| compound | space group | case | functional | remark | result |
|---|---|---|---|---|---|
| Pd8Rh | I4/mmm | (301) surface | ML-RPBE | - | E_ad of H using RPBE -0.43 eV |
| ZnGaSiAs₃ | No. 17 | - | ML-r²SCAN+rVV10 | - | bulk modulus K 78 GPa |
| Al₀.₆₂Zr₀.₂₂Co₀.₁₆ metallic glass | - | - | ML-r²SCAN | a learned potential made the glass | density ρ 4.80 g/cm3 |
| Mo3MnIr12 | P-6m2 | - | ML-r²SCAN | - | shear modulus of elasticity 187 GPa |
| VIr₆Ag₅ | No. 2 | - | ML-r²SCAN | - | ΔH_f 0.00 eV per atom |
| Sn₄Zr₃TiO₁₂ | No. 160 | - | ML-HSE | - | static relative permittivity 34.2 |
| La2ScSiPd6Rh8 | Cm | - | ML-r²SCAN | - | ω_p 3.12 eV |
| Pd₂Rh₃IrPt₄ | No. 115 | - | ML-r²SCAN | - | predicted energy band gap 0.00 eV |
| TiN(001)/tetragonal zirconia-type ZrO₂(001) | - | - | ML-r²SCAN+rVV10 | this method failed a lab check | ideal work of separation (W_sep) 1.19 J/m2 |
| Zn₃Ga₁₀Ag₉ | No. 139 | - | ML-r²SCAN | - | ħω_p (r²SCAN) 6.28 eV |
| In₂SiO₅ | No. 71 | - | ML-r²SCAN | - | static relative permittivity 9.7 |
| gallium sesquiselenide | No. 164 | neutral Se vacancy, Se-rich | ML-r²SCAN | - | defect formation energy 1.31 eV |
| TlPbPS₄ | No. 62 | - | ML-r²SCAN | - | ε_elec from r2SCAN 6.48 |
| Li₂Sc₂O₅ | No. 74 | (0 1 0) surface plane | ML-r²SCAN+rVV10 | - | surface energy σ 0.91 J/m2 |
| CaGdCuSe₃ | No. 11 | Gd–Ca antisite pair, charge: 0 | ML-r²SCAN+rVV10 | - | formation energy of a close antisite pair 0.26 eV |
| Sb₄Se₃ | No. 62 | - | ML-HSE06+D3 | - | predicted energy band gap 0.62 eV |
| ZnWF₆ | No. 148 | - | ML-r²SCAN+U and HSE06 | - | static relative permittivity 6.35 |
| NaBaMnO₄ | No. 13 | - | ML-r²SCAN+U | - | effective mass of a hole (m*_h) 6.0 m_e |
| KTlY₂S₄ | No. 187 | - | ML-r²SCAN+rVV10 | - | effective mass of electrons 0.92 m_e |
| Mn4Ge | P21/m | - | ML-r²SCAN+rVV10 | - | predicted energy band gap 0.00 eV |
| Ge/Zn₀.₆₈₇₅Mg₀.₃₁₂₅S₀.₁₈₇₅Se₀.₈₁₂₅ heterojunction (substrate: Si₀.₃₇₅Ge₀.₆₂₅(110)) | - | - | ML-HSE06 + spin-orbit coupling | this method failed a lab check | valence-band offset (Ge minus Zn₀.₆₈₇₅Mg₀.₃₁₂₅S₀.₁₈₇₅Se₀.₈₁₂₅) 1.93 eV |
| TiSe₂(0001) contact on InPO₄(001) | - | - | ML-r²SCAN+rVV10 with HSE06 band edges | this method failed a lab check | Schottky barrier height for electrons 3.52 eV |
| HgBe₂Te₃ | No. 9 | - | ML-r²SCAN+rVV10 | without LO-TO splitting | top zone-centre optical mode 476 cm⁻¹ |
| Mn₃SiW₃O₁₄ | No. 1 | - | ML-r²SCAN+U+rVV10 | - | ΔH_f -2.30 eV per atom |